Sr2LaAu4Sn3 (space group P-4m2); ML-r2SCAN; VLT (10 nm film): 28 %
CdBe3Se4 (space group P-43m); ML-r2SCAN; phonon free energy F_ph(600 K): -106 meV per atom
Y12Ge5S28 (space group P1); ML-r2SCAN + SOC; valence-band spin-splitting energy: 1.6 meV
Sr4SbAsS (space group I4mm); ML-r2SCAN+rVV10 shifted to the HSE06 gap; refractive index n in the crystallographic c direction at λ = 589 nm: 3.3